According to ML-r2SCAN+rVV10 with HSE06 band edges, Ge(110) [Fd3̄m]/BaNb₂O₆(021) [C222₁] has a valence band step from the substrate to the film of 4.08 eV.